Surrogate-model predictions

Hf0.5Zr0.5O2 in hafnia's polar orthorhombic form, with Hf and Zr in alternate (001) planes, nearest-neighbour configuration of an extra Cu atom between lattice sites and substitutional Se on the O site by surrogate HSE06 (remark: shallow levels aren't counted) -> location of ε(+2/+1) above the valence band edge 2.23 eV
baddeleyite-type HfO2, interstitial Ni as a nearest neighbour of As occupying one Hf site by surrogate HSE06 (remark: shallow levels aren't counted) -> ε(0/-1) − E_V 3.5 eV
beta-Si3N4, Zr_Si substitutional defect and the Be_Si substitutional defect on neighbouring sites by ML-HSE06 (remark: shallow levels aren't counted) -> 0/-1 level relative to the VBM 0.87 eV
h-BN, vacant N site paired with interstitial Cl by ML-estimated HSE06 (remark: shallow levels aren't counted) -> transition level above valence band (0/-1) 4.92 eV
alpha-quartz SiO2 (space group P3221), complex of niobium substituting for silicon and substitutional niobium on the silicon sublattice by estimated HSE06 (remark: shallow levels aren't counted) -> (+2/+1) level measured from the valence band maximum 3.23 eV
alpha-Al2O3 (space group R-3c), 1NN complex of Te occupying one O site with the O_i defect by ML-HSE06 (remark: shallow levels aren't counted) -> ε(+3/+2) referenced to the valence band edge 0.91 eV
4H-SiC, nearest-neighbour pair of the Ga_C substitutional defect and the F-on-C substitution by ML-estimated HSE06 (remark: shallow levels aren't counted) -> ε(+2/+1) above the valence band maximum 1.31 eV
beta-Ga2O3 (space group C2/m), fluorine substituting for oxygen paired with a gallium interstitial by estimated HSE06 (remark: shallow levels aren't counted) -> E(+4/+2) − E_VBM 3.04 eV